Estimated by a model fitted to DFT

hexagonal close-packed Os(10-11) on top of orthorhombic Al4CO4(110) was studied in surrogate r²SCAN+rVV10 (remark: this method failed a lab check: work of separation), where its ideal work of separation equals 1.35 J m⁻².

orthorhombic Pd3S(111) on top of high-temperature BaSiO3(001) was studied in surrogate r²SCAN+rVV10 (remark: this method failed a lab check: work of separation), where its ideal work of separation equals 0.89 J m⁻².

SiO2(100) (P43212) on top of monoclinic Ba2Bi2O5(10-1) was studied in surrogate r²SCAN+rVV10, where its ideal work of separation equals 1.77 J m⁻².

Within surrogate r²SCAN+rVV10, tetragonal TiAlN2(001) [rock salt (100)] on top of InSe(0001) (P63/mmc) (remark: this method failed a lab check: work of separation) is found to have an ideal work of separation of 0.83 J m⁻².

Fm-3m Au(111) on Fd-3m LuRh2(111) was studied in surrogate r²SCAN+rVV10, where its ideal work of separation equals 3.31 J m⁻².

orthorhombic TiSi(210) on top of face-centered cubic Al(100) was studied in surrogate r²SCAN+rVV10, where its ideal work of separation equals 2.27 J m⁻².

Within surrogate r²SCAN+rVV10, monoclinic Sr2Ru3O10(100) on top of Fe2P-type Pd2Si(0001) is found to have an ideal work of separation of 1.83 J m⁻².

Within surrogate r²SCAN+rVV10, trigonal CaZn2As2(10-11) on top of rhombohedral NaInSe2(10-14) is found to have an ideal work of separation of 0.64 J m⁻².

Within surrogate r²SCAN+rVV10, Pm-3m TiRu(100) on Cc Cu2SnS3(010) (remark: this method failed a lab check: work of separation) is found to have an ideal work of separation of 3.29 J m⁻².

trigonal IrGe4(10-11) on top of cubic perovskite RbCaF3(100) was studied in surrogate r²SCAN+rVV10 (remark: this method failed a lab check: work of separation), where its ideal work of separation equals 0.65 J m⁻².

Immm V3B4(110) on I41md NbAs(101) was studied in surrogate r²SCAN+rVV10, where its ideal work of separation equals 3.26 J m⁻².

hexagonal TaSi2(10-10) on top of cubic SrTiO3(100) was studied in surrogate r²SCAN+rVV10 (remark: this method failed a lab check: work of separation), where its ideal work of separation equals 1.99 J m⁻².